Every entry in this file is a machine-learned estimate of what the listed functional would return, not a calculated or measured result. Some random noise has been added.

As for the interface between Ca(001) and Hf-ended HfB2(0001) (aluminium diboride structure) containing an amount of F equivalent to 1.33 ML (remark: not checked against measurements), the work of adhesion (energy per area to part the interface into relaxed surfaces, leaving the impurity where the energy is lower) with estimated r2SCAN comes out at 1.3 J/m².
Based on estimated r2SCAN, the relaxed work of separation (cost per unit area of detaching the film, with the impurity on the more favourable face) for Ag(111) on Ti-ended Mn5Si3-type Ti5Si3(10-11) with 1/2 ML of S trapped beneath the film (remark: not checked against measurements) is estimated at 0.40 J/m².
For the relaxed work of adhesion for the Ti(0001)/ZnF2(100) (rutile structure) interface after the addition of a sheet density of 6.8e14 S atoms per cm² (remark: not checked against measurements), the estimated r2SCAN value is about 1.5 J/m².
For reference, the estimated r2SCAN work of separation after relaxation for the Sn(100)/rock salt-type TaN(110) stack with 6.1e14 B atoms per square centimetre between the layers (remark: not checked against measurements) is 0.9 J/m².
Estimated r2SCAN interfacial work of separation for In(101) on β-gallia-type Al2O3(100) with P at 8.4 atoms per nm² where the two meet (remark: not checked against measurements): 0.1 J/m2.
Property: film-substrate work of separation (including relaxation, with the impurity remaining on the surface where it is more stable); system: an interface holding 2.5 H atoms per square nanometre between Ga(010) and rhombohedral trifluoride-type AlF3(10-10) (remark: not checked against measurements); estimated r2SCAN value: about 0.23 J/m².
The estimated r2SCAN+rVV10 result for the work of separation after relaxation of the W(110)/N-ended TaN(10-12) (tungsten carbide structure) interface after the addition of 1.4e15 O atoms per square centimetre (remark: this method has passed no lab check, and failed one on pairs that react) is about 1.3 J/m2.
Evaluating the separation energy per unit area (after relaxation, impurity kept on the side that minimizes the energy) for Au(001) on Hf-ended SrHfO3(101) (orthorhombic perovskite structure) with 1.5 O atoms per square nanometre trapped beneath the film (remark: not checked against measurements) with estimated r2SCAN gives about 0.8 J/m².
